Machine-learning estimates, not calculations

At the estimated HSE level, the N$_{\mathrm{i}}$-Sn$_{\mathrm{Hf}}$ complex in monoclinic HfO$_{2}$ (space group P2$_{1}$/c) (remark: shallow levels aren't counted) shows a (3-/5-) thermodynamic transition level above the valence band edge of 5.12 eV. At the ML-predicted r²SCAN level, copper hopping between interstitial positions in 3C-SiC (neutral charge state) shows a migration barrier of 1.41 eV. According to ML-estimated HSE, the Mn$_{\mathrm{i}}$-F$_{\mathrm{N}}$ complex in GaN has a binding energy of the complex (positive = bound) for (F$_{\mathrm{N}}$-Mn$_{\mathrm{i}}$)$^{4+}$ formed from F$_{\mathrm{N}}^{2+}$ + Mn$_{\mathrm{i}}^{2+}$ of -1.83 eV. At the surrogate HSE level, the P$_{\mathrm{O}}$-Li$_{\mathrm{Zr}}$ complex in monoclinic ZrO$_{2}$ (remark: shallow levels aren't counted) shows a (4+/2+) thermodynamic transition level above the valence band edge of 2.15 eV. At the ML-predicted HSE level, the Ge$_{\mathrm{Si}}$-F$_{\mathrm{O}}$ complex in zircon-type HfSiO$_{4}$ shows a binding energy of the complex (positive = bound) for (F$_{\mathrm{O}}$-Ge$_{\mathrm{Si}}$)$^{3-}$ formed from F$_{\mathrm{O}}^{-}$ + Ge$_{\mathrm{Si}}^{2-}$ of 0.44 eV. At the ML-HSE level, the Va$_{\mathrm{N}}$-Nb$_{\mathrm{Al}}$ complex in AlN (remark: shallow levels aren't counted) shows a (+/0) thermodynamic transition level above the valence band edge of 3.34 eV. At the surrogate HSE level, the Va$_{\mathrm{P}}$-As$_{\mathrm{In}}$ complex in InP shows a binding energy of the complex (positive = bound) for (As$_{\mathrm{In}}$-Va$_{\mathrm{P}}$)$^{2+}$ formed from As$_{\mathrm{In}}^{+}$ + Va$_{\mathrm{P}}^{+}$ of 0.69 eV. At the ML-estimated HSE level, the Va$_{\mathrm{Hf}}$-Li$_{\mathrm{Hf}}$ complex in ordered Hf$_{0.5}$Zr$_{0.5}$O$_{2}$ (space group Pc) (an ordered alloy) (remark: shallow levels aren't counted) shows a (4-/5-) thermodynamic transition level above the valence band edge of 2.27 eV. At the surrogate HSE level, the O$_{\mathrm{i}}$-Ni$_{\mathrm{i}}$ complex in corundum (Al$_{2}$O$_{3}$) shows a binding energy of the complex (positive = bound) for neutral defects of 1.77 eV. At the estimated HSE level, the N$_{\mathrm{i}}$-S$_{\mathrm{O}}$ complex in β-Ga$_{2}$O$_{3}$ (space group C2/m) shows a binding energy of the complex (positive = bound) for (S$_{\mathrm{O}}$-N$_{\mathrm{i}}$)$^{+}$ formed from S$_{\mathrm{O}}^{0}$ + N$_{\mathrm{i}}^{+}$ of 0.23 eV.